Estimates, from a fitted model

Columns: ML-estimated volume per atom [Å³/atom]; ML-estimated formation enthalpy [eV per atom]
Th2ClO10: 16.91 -1.9
Rb2UFe2S3O15: 14.71 -2.1
P-1 AcCa7Ho4: 39.0 -0.06
O6Rb6U: 22.1 -2.2
H2MoNpO7Rb: 14.89 -2.2
AuMgNpSr: 27.2 -0.36
N3U7: 17.01 -0.51
K0.9Ag0.1NpS2O8: 14.02 -2.1
K2O9Si3Th: 15.18 -3.2
Pu3Rb: 40.1 0.03
Ag3Ga3Np2Se14Sn3: 25.3 -0.72
Np6MoPH4O5: 13.90 -2.0
U0.9Zr0.1O2: 13.63 -3.7
CsUMo0.1Cr0.9H3O8: 15.04 -2.1
ThPt0.4Cu1.6In: 19.83 -0.51
Pt3Sn4U3: 22.4 -0.72